Estimates, from a fitted model

For each compound: ML-estimated band gap [eV]; ML-estimated melting temperature [K]; ML-estimated polycrystalline shear modulus [gigapascals]
ZnAgAsS4 2.11 860 17.8
K2AgDyCl6 4.60 830 9.4
CsY0.1Sc0.9Se2O6 5.08 1200 19.1
Na1.98Cs0.02S [Fm-3m, No. 225] 2.47 1400 17.3
La1.1Bi0.9S3 1.03 1500 29.6
K1.96Na0.04PdC2 2.59 1100 14.8
Fe0.95Tl0.05WN2 0.88 1900 130
Si0.15Ag2Ge0.85Te3 0.34 810 11.2
Sn0.9771Eu0.0199Se 0.88 1100 19.2
LaBiSb2O6 2.67 1300 29.1
NdCuO3 0.64 1700 71
Na3Ga0.03Al0.97P2 [Ibam, No. 72] 1.87 1100 17.0
KNaCuO2 1.56 1100 22.2
MnBi1.8In0.2Se4 0.59 1100 17.0
Zn0.61Co2.39TeO6 2.48 1600 58
Gd4GaSbTe0.66S8.34 [Aea2, No. 41] 2.10 1400 28.8
Co3Cu2B2O8 2.26 1400 49.3
La20W12Br4O63 3.61 1900 47.7
RbSb(SO4)2 4.62 780 14.6
K2SCl6 2.53 730 8.3
Mg3SrP4O14 7.83 1400 50
Rb2Na2ZrS5 2.77 1100 11.8
Li2ZnSnS3.88Co0.12 2.48 1200 19.3
InP0.86Sb0.14 1.01 1200 31.3
Ge0.05Pb0.8Se0.95S0.2 0.75 920 14.7
Ba5Gd8Mg4O21 5.11 2200 68
Tl4Sn0.95Ge0.05S3 1.10 780 10.9
NaTbTe3O8 3.76 1200 24.4
AsCdKS3 2.50 850 12.0
AlHgAsS 1.48 1200 28.7
NaNdSO 3.98 1700 37.3
SmTaN1.98P0.02O [Imma, No. 74] 2.00 2200 124